## Ca2MgRuO6 (space group C2/m, monoclinic)
ML-r2SCAN results
bulk modulus: 150 GPa

## NH4In4IBr4 (space group P-4, tetragonal)
ML-r²SCAN+rVV10 results
mean electron mass: 0.35 m_e

## CaTiO3 (space group R3c, rhombohedral)
ML-HSE06 results
predicted band gap: 4.47 eV

## melt-quenched amorphous germanium lithium silicon oxide (Li/(Ge+Li+Si) = 0.29, Si/(Ge+Li+Si) = 0.29)
ML-r²SCAN+rVV10 results
remark: a learned potential made the glass
formation energy: -2.28 eV/atom

## CaSeO3 (space group Pnma), Ca migration by the interstitial mechanism, charge: 2, path: the easiest
ML-HSE06 on a learned potential's paths results
migration barrier: 0.45 eV

## CoIn2 on top of c-BN(001)
ML-r²SCAN with HSE06 band edges results
remark: this method failed a lab check
electron barrier: 3.10 eV

## Hf4Cu4Pt7Br(001) surface (space group Pmmn, orthorhombic)
ML-RPBE results
adsorption energy of H by RPBE: -0.18 eV

## Cs3TlHf2O6 (space group Ama2, orthorhombic)
ML-r2SCAN results
predicted band gap: 3.60 eV